Estimates, from a fitted model

For each compound: ML-estimated dielectric constant; ML-estimated bulk modulus [GPa]
Li₂Cd₂Se₃O₁₂, 7.7, 47.3
Cs₃YS₃O₁₂, 6.7, 26.6
Zn3SeO6, 10.0, 96
LaLiS₂O₈, 8.3, 67
Sr5Ta1.6Nb2.4O15 (P-3m1), 38.2, 127
Sc0.08Al0.92N, 10.8, 195
ZnSi₀.₉Sn₀.₁As₂, 12.4, 74
CaNaH₃P₃O₆F₃, 5.4, 26.5
Y₀.₃₅VBi₀.₆₅O₄, 29.6, 101
Mg₂ScAsO₆, 11.7, 154
MgSb₂Te₄, 105, 34.0
Sr₆Nb₄Zn₃CdS₂₀, 17.3, 56
Ba₀.₉₅Sr₀.₀₅Br₂O₇H₂, 7.4, 28.8
BaBrCl, 8.0, 31.6
Nd3Zn3B2As3O18, 11.3, 114
LiYbTa4SnO14, 27.8, 174
GdTiNbO₆, 31.4, 152
Ba₈Ti₃VH₇O₂₀, 15.8, 63
NdTmO₃, 22.8, 155
Sr₂CuGe₂O₇, 8.8, 87
Ba₃LaTa₃S₁₂, 29.4, 49.4
LiAgMoS₄, 9.3, 23.5
CaCo₂B₁₂S₂₁, 7.7, 36.5
Pr₂MnCoO₆, 18.1, 161